Surrogate-model predictions

According to ML-r2SCAN+rVV10, orthorhombic K2PtS2 (001) with a cubic LiZn (111) overlayer (remark: this method failed a lab check: work of separation) has an interface separation energy of 0.68 J m⁻².

According to ML-r2SCAN+rVV10, hexagonal CaTa4O11 (10-12) with a cubic MgRh2O4 (110) overlayer has an interface separation energy of 2.32 J m⁻².